Machine-learning estimates, not calculations

Crystal, Space group, System, Theory, Remark, Result
corundum (alumina), -, (Be_{Al} + Li_{Al}) complex, ML-predicted DFT-HSE06, shallow levels aren't counted, ε(-/2-) − Ev 1.83 eV
gallium antimonide, -, (As_{Ga} + Si_{Sb}) complex, surrogate DFT-HSE06, shallow levels aren't counted, acceptor ionization energy (0/-) 0.6 eV
monoclinic hafnium oxide, P21/c, (Ba_{Hf} + Fe_{Hf}) complex, surrogate DFT-HSE06, shallow levels aren't counted, ε(2-/3-) − Ev 2.29 eV
cubic yttrium oxide, Ia-3, (P_{Y} + Cu_{i}) complex, estimated DFT-HSE06, shallow levels aren't counted, ε(+/-) − Ev 4.25 eV